{"formula": "Rh(111) bonded to SiC(11−20) (4H structure)", "xc": "ML-r2SCAN+rVV10 with HSE06 band edges", "Schottky barrier height for electrons [eV]": 1.8}
{"formula": "MoNb2O6", "sg": "P4_2/mnm, no. 136", "case": "(001)-oriented surface", "xc": "ML-r2SCAN meta-GGA", "ionisation energy [eV]": 4.1}